According to ML-DFT (r2SCAN), a neutral vacant oxygen site in cubic K₂TeO₄ [Fd3̄m, #227] has a change of the net moment by a vacancy of -0.003 μB. At the ML-DFT (r2SCAN) level, monoclinic Ba₂Ga₂Co₇Rh₂ [C2/m, #12] shows a bulk over shear modulus of 2.74. According to ML-r2SCAN with HSE06 band edges, a silicon dopant on a boron site in monoclinic Li₆Ho(BO₃)₃ [P2₁/c, #14] (in the growth regime where the defect forms most readily) (remark: further charges may be stable) has a formation energy with Fermi level at valence band top (charge 0) of 2.30 eV. According to ML-r2SCAN+SOC, rhombohedral Li₄Hf₃O₈ [R3̄m, #166] has a valence spin splitting coefficient α of 0.0000 eV Å. According to ML-DFT (r2SCAN), Ca4PbN4 [P21/c] (at 300 K) has a median speed (heat carriers) of 2.79 km/s. According to ML-DFT (r2SCAN), orthorhombic La₅AuPt₂ [Pbam, #55] has a plasmonic quality −ε1/ε2 at 633 nm of 0.72. At the ML-r2SCAN+rVV10 level, monoclinic In₃AsSe₃ [Cm, #8] (absolute temperature 300 K) shows a median lifetime (heat carriers) of 15.6 ps. According to ML-DFT (r2SCAN), monoclinic Sr₂MgReN₄ [P2₁/m, #11] has a highest plasma frequency of 1.30 eV.